These notes report only estimates from a machine-learned model of what the named methods would give, not calculations or measurements. Some random noise has been added.

Going by ML-estimated HSE06, the pair binding strength (energy by which the neutral pair lies below its separate neutral constituents) for the nearest-neighbour configuration of the Ga-on-Zr substitution and a single Pd interstitial in ZrSiO4 should be 6.02 eV.
Going by ML-estimated r2SCAN, the relaxed work of adhesion for Ta(110) in contact with C-ended Ti3AlC(111) (antiperovskite structure) across an interface containing 2.2 atoms of O per square nanometre (remark: not checked against measurements) should be about 4.4 J/m2.
The ML-estimated r2SCAN value of the interfacial segregation energy (energy at the preferred interface site, taking the semiconductor interior as zero) for one B atom in place of a host Ge atom located at the Ge(110)/AuCu boundary (remark: an idealized interface) is -0.1 eV.
The entry for a pair of adjacent defects in SiGe, ordered as zinc blende (the real alloy is random) comprising Sb on the Ge sublattice and S substituting for Si records the ML-estimated HSE06 neutral-pair binding energy (positive when the pair is more stable than its separate neutral parts) as 0.82 eV.
With exchange and correlation described by ML-estimated r2SCAN, the work of separation for the Al(111)/MgB-ended MgB2(10-14) (aluminium diboride structure) interface with 7.8 atoms/nm² of F (remark: not checked against measurements) is 0.48 J/m².
